Properties predicted by machine learning for materials that may not exist

Within ML-r2SCAN+rVV10, amorphous Zr49In26Hf25 oxynitride with 11% N (remark: a learned potential made the glass) is found to have a Young's modulus of 133 GPa.
Within ML-r2SCAN+rVV10, an orthorhombic SrSnO3(010)/hexagonal MoTe2(0001) stack, lattice match 2 (remark: this method failed a lab check) is found to have a work of separation per unit area of 0.5 J m⁻².